Estimates from a network trained on simulations for possibly hypothetical materials (not calculations)

When the (310) facet of tungsten monosulfide in I-43m, No. 217 is calculated with ML-r²SCAN, the NH3 adsorption energy (r2SCAN) is -1.29 eV.